crystal & symmetry & system & method & valence band maximum below the vacuum level [eV] \\
\hline
triclinic C$_{20}$H$_{26}$VN$_4$O$_{12}$S$_2$(011) surface & P-1 & from the bulk band edges & ML-r2SCAN+rVV10 & 5.49 \\
BaMg3ScGaO7 & P63mc & (11-20) surface, from the bulk band edges & ML-DFT (r2SCAN) & 5.99 \\